These calculated values have been blurred a little, so none is exact

- sapphire (Al2O3), Ti on the Al sublattice directly beside C at a site normally held by Al: approximate HSE06 (remark: C_Al–Ti_Al(-1) has rearranged away from the named sites) complex binding energy for total charge -1 1.64 eV
- wurtzite AlN, complex of substitutional O on the N sublattice and Si substituting for Al: approximate HSE06 (remark: at or just beyond a band edge in HSE06) E(-1/-2) − E_VBM 5.81 eV
- 4H-SiC, B on Si's site next to interstitial O: approximate HSE06 (remark: B_Si–O_i can rearrange into a lower defect) binding energy evaluated at mid-gap 1.16 eV
- monoclinic ZrO2, Sr-on-Zr substitution directly beside a single Cl atom replacing O: approximate HSE06 (remark: the host may rearrange around Cl_O(+3); the host may rearrange around Sr_Zr(0)) stabilization energy of the pair in Cl_O(+3) + Sr_Zr(0) + h⁺ → Cl_O–Sr_Zr(+4) 1.26 eV
- monoclinic HfO2, N substituting for O paired with the Sr-on-Hf substitution at nearest-neighbour distance: approximate HSE06 charge-conserving binding energy for N_O(+4) + Sr_Hf(-2) → N_O–Sr_Hf(+2) 3.24 eV
- silicon, Al on Si's site next to S on Si's site: approximate HSE06 charge-neutral pair binding energy 2.4 eV
- C (Fd-3m), N occupying one C site in the first coordination shell of the Be-on-C substitution: approximate HSE06 binding energy (positive if they attract) (Be_C(0) + N_C(+1) → Be_C–N_C(+1)) 2.43 eV
- HfZrO4 (Pc), Ta on Hf's site next to Y on Zr's site, an ordered alloy: approximate HSE06 fixed-charge binding energy for Ta_Hf(+1) + Y_Zr(0) → Ta_Hf–Y_Zr(+1) 0.02 eV
- fluorite CaF2, Na on Ca's site next to Y on Ca's site: approximate HSE06 charge-neutral pair binding energy 8.08 eV
- bulk 2H-MoS2, first-neighbour pair formed by the S vacancy and a vacancy left by a missing S atom: approximate HSE06 binding energy (positive if they attract) (v_S(-1) + v_S(0) → v_S–v_S(-1)) 0.24 eV
- La2O3 (P-3m1), migration of interstitial Ta, hexagonal, charge +5: approximate r2SCAN kinetic barrier to long-range diffusion (within the (0 0 1) plane) 1.83 eV
- Si2N2O (Cmc21), +1 state of Sb in interstitial configuration, orthorhombic: approximate HSE06 rate-limiting migration barrier (along [0 0 1]) 1.1 eV
- InGaZnO4 (P2/m), Mg at a Zn site next to W at an In site, an ordered alloy: approximate HSE06 (remark: Mg_Zn–W_In(+3) may not be converged; W_In(+3) may not be converged) binding energy at E_F = mid-gap 0 eV
- ZnTe, diffusing Ge interstitials [0], zinc-blende: approximate r2SCAN (remark: The lowest form's or the saddle's largest moves, in the smaller cell and then in HSE06, add up to over 0.8 Å, so HSE06's value is less sure) migration energy (in all three dimensions) 0.74 eV
- c-BN, vacancy of B next to interstitial H: approximate HSE06 transition level for +1/0 relative to the VBM 0.18 eV
- SiGe, ordered as zinc blende (the real alloy is random), interstitially diffusing B in the -1 charge state: approximate r2SCAN long-range migration barrier (in all three dimensions) 0.63 eV
- GaN (P63mc), migration of interstitial W, wurtzite, charge +2, unpaired electrons: 2: approximate HSE06 long-range migration barrier (within the (0 0 1) plane) 0.98 eV
- bixbyite Sc2O3, mobile interstitial Ag with charge +1: approximate r2SCAN rate-limiting migration barrier (in all three dimensions) 1.64 eV
- zinc-blende GaAs (F-43m), vacancy on the As sublattice immediately neighbouring the Si-on-Ga substitution: approximate HSE06 (remark: Si_Ga–v_As can rearrange into a lower defect; v_As can rearrange into a lower defect) neutral-state association energy 1.34 eV
- germanium, nearest-neighbor pair of an antimony atom occupying a germanium site and a S_Ge substitution: approximate HSE06 charge-conserving binding energy for S_Ge(0) + Sb_Ge(+1) → S_Ge–Sb_Ge(+1) 0.4 eV
- β-Si3N4 (P63/m), C_Si-P_Si complex: approximate HSE06 binding energy (positive if they attract) (C_Si(-1) + P_Si(+1) → C_Si–P_Si(0)) 1.33 eV
- β-Ga2O3 (C2/m), S on the O site paired with Ti at a Ga site: approximate HSE06 transition level above valence band (+3/+1) 1.36 eV
- bixbyite Y2O3, empty Y lattice site immediately neighbouring a vacancy left by a missing O atom: approximate HSE06 binding energy (positive if they attract) (v_O(+2) + v_Y(-3) → v_O–v_Y(-1)) 2.74 eV
- low quartz (SiO2), carbon at an oxygen site next to an extra, interstitial copper atom: approximate HSE06 charge-neutral pair binding energy 4.43 eV